Compound, Space group, System, Method, ΔEf [eV]
CsSeZr5, P4/mmm, "V_Cs⁰ center, Cs-rich limit", ML-DFT (r2SCAN), 1.0
La2N4Y3, C2/m, "V_Y⁰ center, Y-rich limit", ML-DFT (r2SCAN), 3.8
diniobium carbide (Nb2C), Pnnm, "V_C⁰ center, C-rich limit", ML-DFT (r2SCAN), 2.8
YSc3(BO3)4, P-1, "neutral O vacancy, O-rich", ML-r2SCAN+U, 6.6
AgSb2Sr2, C2/m, "V_Sr⁰ center, Sr-rich limit", ML-r2SCAN+rVV10, 2.9
Ca2Co21Sr6, Fm-3m, "neutral Sr vacancy, Sr-rich", ML-DFT (r2SCAN), 0.8
Cu2MgO4, Imma, "neutral O vacancy, O-rich", ML-DFT (r2SCAN), 1.5
Sr3Ag3S3NF6, P21/c, "neutral Ag vacancy, Ag-rich", ML-DFT (r2SCAN), 0.5